These calculated values have been blurred a little, so none is exact.

The binding energy E<sub>b</sub> for neutral defects (positive if bound) for the H-H pair (H<sub>i</sub>–H<sub>i</sub>) in elemental silicon, according to approximate HSE, is about 2.19 eV.
Entry for the Mn-P pair (Mn<sub>Ga</sub>–P<sub>N</sub>) in gallium mononitride: approximate HSE binding energy E<sub>b</sub> for neutral defects (positive if bound) = 0.60 eV.
According to approximate HSE, the binding energy E<sub>b</sub> for neutral defects (positive if bound) for the Ge-vacancy pair (Ge<sub>Si</sub>–V<sub>Si</sub>) in 4H-carborundum (remark: Ge_Si–v_Si(0) can rearrange into a lower defect; Ge_Si–v_Si can rearrange into a lower defect; v_Si can rearrange into a lower defect) equals -0.62 eV.
We consider Al on Zr's site next to N on O's site in monoclinic ZrO2 (P21/c) (remark: the host may rearrange around Al_Zr–N_O(0)), for which the approximate HSE binding energy E<sub>b</sub> for neutral defects (positive if bound) is about 2.24 eV.
System: the Si-Sn pair (Si<sub>In</sub>–Sn<sub>In</sub>) in CuAu-I ordered InGaAs<sub>2</sub> (chemically ordered alloy); functional: approximate HSE; binding energy E<sub>b</sub> for neutral defects (positive if bound): -0.30 eV.
Next is O on P's site next to interstitial H in zinc-blende GaP (F-43m), where approximate HSE puts the binding energy E<sub>b</sub> for neutral defects (positive if bound) at about 2.1 eV.
Applied to the C-S pair (C<sub>Si</sub>–S<sub>Si</sub>) in elemental silicon, approximate HSE gives the binding energy E<sub>b</sub> for neutral defects (positive if bound) as about 1.66 eV.
For the Ge-N pair (Ge<sub>Al</sub>–N<sub>i</sub>) in aluminium nitride, we find the approximate HSE binding energy E<sub>b</sub> for neutral defects (positive if bound) to be about 3.1 eV.
Using approximate HSE, we find that the binding energy E<sub>b</sub> for neutral defects (positive if bound) for the Sn-vacancy pair (Sn<sub>Ga</sub>–V<sub>Ga</sub>) in monoclinic gallium sesquioxide (remark: Sn_Ga–v_Ga can rearrange into a lower defect; v_Ga can rearrange into a lower defect) is about 3.9 eV.
Note that the approximate HSE binding energy E<sub>b</sub> for neutral defects (positive if bound) for the P-Zn pair (P<sub>In</sub>–Zn<sub>In</sub>) in indium monophosphide is about 1.28 eV.
For reference, the approximate HSE binding energy E<sub>b</sub> for neutral defects (positive if bound) for the Cd-Fe pair (Cd<sub>Ga</sub>–Fe<sub>Ga</sub>) in gallium mononitride is 0.39 eV.
The binding energy E<sub>b</sub> for neutral defects (positive if bound) that approximate HSE assigns to the Mg-Mg pair (Mg<sub>B</sub>–Mg<sub>B</sub>) in h-boron nitride (remark: Mg_B–Mg_B can rearrange into a lower defect) is 2.9 eV.
